Estimates for ideal, clean interfaces

Ba<sub>3</sub>MgNb<sub>2</sub>O<sub>9</sub>(11-20)/cubic C(110) interface
functional: estimated r2SCAN+rVV10
work of separation W<sub>sep</sub>: 1.7 J m-2

LaMg(110)/FeNi(101) interface
functional: estimated r2SCAN+rVV10
work of separation W<sub>sep</sub>: 2.8 J m-2

hexagonal BN(0001)/hexagonal CdSe(0001)B interface
functional: estimated r2SCAN+rVV10
work of separation W<sub>sep</sub>: 0.3 J m-2

Er(0001)/PbI<sub>2</sub>(0001) [4H polytype] interface
functional: estimated r2SCAN+rVV10
remark: this method failed a lab check: work of separation
work of separation W<sub>sep</sub>: 1.4 J m-2

CuSe<sub>2</sub>(010)/Al(100) interface
functional: estimated r2SCAN+rVV10
work of separation W<sub>sep</sub>: 1.6 J m-2

Ba<sub>2</sub>Nb<sub>5</sub>O<sub>9</sub>(001)/ScGe(111) interface
functional: estimated r2SCAN+rVV10
work of separation W<sub>sep</sub>: 1.5 J m-2

Ti<sub>2</sub>O<sub>3</sub>(0001)/GaSe(0001) (P6<sub>3</sub>/mmc) interface
functional: estimated r2SCAN+rVV10
remark: this method failed a lab check: work of separation
work of separation W<sub>sep</sub>: 0.8 J m-2

Fe(110)/CuInO<sub>2</sub>(01-12) interface
functional: estimated r2SCAN+rVV10
remark: this method failed a lab check: work of separation
work of separation W<sub>sep</sub>: 2.2 J m-2

HfRu(111)/Sm(0001) interface
functional: estimated r2SCAN+rVV10
work of separation W<sub>sep</sub>: 3.8 J m-2

Pm-3m HfRu(110) on Fm-3m Li3Sb(100)
functional: estimated r2SCAN+rVV10
remark: this method failed a lab check: work of separation
work of separation W<sub>sep</sub>: 1.9 J m-2

P63/mmc Be(10-11) on Fm-3m TaN(100)
functional: estimated r2SCAN+rVV10
work of separation W<sub>sep</sub>: 2.6 J m-2

Ni<sub>3</sub>C(11-23)/Ti<sub>2</sub>AlN(0001) interface
functional: estimated r2SCAN+rVV10
work of separation W<sub>sep</sub>: 6 J m-2

YRh<sub>2</sub>(110)/RbLuSe<sub>2</sub>(10-14) interface
functional: estimated r2SCAN+rVV10
remark: this method failed a lab check: work of separation
work of separation W<sub>sep</sub>: 1.3 J m-2

LiTaO<sub>3</sub>(11-20)/hexagonal Si<sub>3</sub>N<sub>4</sub>(11-20) interface
functional: estimated r2SCAN+rVV10
work of separation W<sub>sep</sub>: 2.2 J m-2

Fm-3m ScSe(100) on Fd-3m TiW(100) [bcc (100)]
functional: estimated r2SCAN+rVV10
work of separation W<sub>sep</sub>: 1.9 J m-2

Al(100)/LaGa<sub>2</sub>(10-12) interface
functional: estimated r2SCAN+rVV10
work of separation W<sub>sep</sub>: 1.8 J m-2

Rh(001) on Si-terminated CoSi(111)
functional: estimated r2SCAN+rVV10
remark: this method has passed no lab check, and failed one on pairs that react
work of separation W<sub>sep</sub>: 4.8 J m-2

Li(110) on N-terminated tungsten carbide-structured TaN(10−12)
functional: estimated r2SCAN+rVV10
remark: this method has passed no lab check, and failed one on pairs that react
work of separation W<sub>sep</sub>: 2.5 J m-2

Ti<sub>2</sub>C(100)/TiIr<sub>3</sub>(100) interface
functional: estimated r2SCAN+rVV10
work of separation W<sub>sep</sub>: 4.9 J m-2

HfH<sub>2</sub>(101)/Ni(100) interface
functional: estimated r2SCAN+rVV10
work of separation W<sub>sep</sub>: 3.9 J m-2

YPt<sub>3</sub>(111)/ZnO(11-20) interface
functional: estimated r2SCAN+rVV10
remark: this method failed a lab check: work of separation
work of separation W<sub>sep</sub>: 1.9 J m-2

YSi(010)/TiN(100) interface
functional: estimated r2SCAN+rVV10
work of separation W<sub>sep</sub>: 1.5 J m-2

Im-3m Li(100) on Cmcm ZrGe2(010)
functional: estimated r2SCAN+rVV10
work of separation W<sub>sep</sub>: 2.4 J m-2

PdSi(011)/Nd<sub>2</sub>O<sub>3</sub>(01-11) interface
functional: estimated r2SCAN+rVV10
remark: this method failed a lab check: work of separation
work of separation W<sub>sep</sub>: 1.4 J m-2

P63/mmc PtSn(10-10) on P63/mmc Mg(0001)
functional: estimated r2SCAN+rVV10
work of separation W<sub>sep</sub>: 1.7 J m-2

Pd(110)/Cu<sub>2</sub>CdSiS<sub>4</sub>(110) interface
functional: estimated r2SCAN+rVV10
remark: this method failed a lab check: work of separation
work of separation W<sub>sep</sub>: 1.6 J m-2

Sn(100) on Bi2O3(010) (bismite structure)
functional: estimated r2SCAN+rVV10
remark: this method failed a lab check: a work of adhesion's change between two substrates
work of separation W<sub>sep</sub>: 0.6 J m-2

Fd-3m HfMo2(111) on Pm-3m MgPd(111)
functional: estimated r2SCAN+rVV10
work of separation W<sub>sep</sub>: 3.6 J m-2

PdAs<sub>2</sub>(110)/BaZrO<sub>3</sub>(100) interface
functional: estimated r2SCAN+rVV10
remark: this method failed a lab check: work of separation
work of separation W<sub>sep</sub>: 0.7 J m-2

P63/mcm Zr5Al3C(10-10) on I4/mcm W2B(001)
functional: estimated r2SCAN+rVV10
work of separation W<sub>sep</sub>: 4.6 J m-2

Zr<sub>3</sub>O(10-11)/NbAu<sub>2</sub>(11-20) interface
functional: estimated r2SCAN+rVV10
work of separation W<sub>sep</sub>: 3.6 J m-2

PtGe<sub>2</sub>(110)/Y<sub>5</sub>Si<sub>3</sub>(0001) interface
functional: estimated r2SCAN+rVV10
work of separation W<sub>sep</sub>: 2.8 J m-2